Estimates for ideal, clean interfaces

{"compound": "WN (10-12) on Ti5Si4 (100)", "method": "ML-predicted r2SCAN+rVV10", "work of separation [J/m²]": 4.49}
{"compound": "NbPd3 (001) on VN (100)", "method": "ML-predicted r2SCAN+rVV10", "work of separation [J/m²]": 2.84}
{"compound": "FeSe2 (010) on MgSiN2 (010)", "method": "ML-predicted r2SCAN+rVV10", "work of separation [J/m²]": 0.56}
{"compound": "CuS2 (100) on CuAu (110)", "method": "ML-predicted r2SCAN+rVV10", "work of separation [J/m²]": 1.24}
{"compound": "HfN (100) on TaP (001)", "method": "ML-predicted r2SCAN+rVV10", "work of separation [J/m²]": 5.57}
{"compound": "La (111) coating on Ta-terminated Ta2N (10−11)", "method": "ML-predicted r2SCAN+rVV10", "remark": "this method has passed no lab check, and failed one on pairs that react", "work of separation [J/m²]": 3.29}
{"compound": "Li (110) coating on SrF2 (110)", "method": "ML-predicted r2SCAN+rVV10", "remark": "this method failed a lab check: a work of adhesion's change between two substrates", "work of separation [J/m²]": 0.66}
{"compound": "MgPd (110) on rhombohedral InSe (0001)", "method": "ML-predicted r2SCAN+rVV10", "remark": "this method failed a lab check: work of separation", "work of separation [J/m²]": 0.67}
{"compound": "LaZn (110) on CoSi2 (111)", "method": "ML-predicted r2SCAN+rVV10", "work of separation [J/m²]": 2.77}
{"compound": "Ti8C5 (01-12) on Sr2TiO4 (001)", "method": "ML-predicted r2SCAN+rVV10", "remark": "this method failed a lab check: work of separation", "work of separation [J/m²]": 1.3}
{"compound": "TiB (101) on SiO2 (101) (I-42d)", "method": "ML-predicted r2SCAN+rVV10", "remark": "this method failed a lab check: work of separation", "work of separation [J/m²]": 3.04}
{"compound": "Pt(001) on Y2SiO5(001) (X2 oxyorthosilicate structure)", "method": "ML-predicted r2SCAN+rVV10", "remark": "this method failed a lab check: a work of adhesion's change between two substrates", "work of separation [J/m²]": 1.16}
{"compound": "Fe (110) coating on OsO2 (101)", "method": "ML-predicted r2SCAN+rVV10", "remark": "this method has passed no lab check, and failed one on pairs that react", "work of separation [J/m²]": 3.88}
{"compound": "P6/mmm MgB2(10-10) on Pm-3m BaZrO3(110)", "method": "ML-predicted r2SCAN+rVV10", "remark": "this method failed a lab check: work of separation", "work of separation [J/m²]": 1.84}
{"compound": "Immm V3B4(001) on R-3m HgIn(01-12)", "method": "ML-predicted r2SCAN+rVV10", "work of separation [J/m²]": 2.92}
{"compound": "BaAg5 (11-21) on CaO2 (001)", "method": "ML-predicted r2SCAN+rVV10", "remark": "this method failed a lab check: work of separation", "work of separation [J/m²]": 0.98}